ML-r2SCAN with HSE06 band edges predicts that Ag on the Se site in rhombohedral GdAgSe₂ in R3̄m (defect formation energy minimized over growth conditions) (remark: further charges may be stable) has an E_form (EF at midgap) of 2.48 eV.
ML-r2SCAN+rVV10 predicts that 2L 1T-Nb₂CS₂ (remark: this method failed a lab check) has an energy per unit area required to separate the layers of 0.393 J/m^2.
ML-r2SCAN+U predicts that tetragonal Ti₂SeTc₃O₁₂ in P4/mmm has an estimated E_gap of 0.00 eV.
ML-r2SCAN with HSE06 band edges predicts that Li on the Be site in tetragonal ordered BeTe₀.₇₅Se₀.₂₅ in P4̄m2 (remark: further charges may be stable) has an acceptor level (0/-) above Ev of 0.12 eV.